Machine-learning estimates for possibly hypothetical materials.

| compound | symmetry | functional | electron effective mass m* [m₀] |
|---|---|---|---|
| FrKB2Br8 | P-3 | ML-r²SCAN+rVV10 | 0.63 |
| Tl2BrCl2 | C2/m | ML-r²SCAN+rVV10 | 1.17 |
| Ga3O4F | Cc, no. 9 | ML-r2SCAN | 0.30 |
| YBe2InRh2O8 | P21/c, no. 14 | ML-r2SCAN | 1.72 |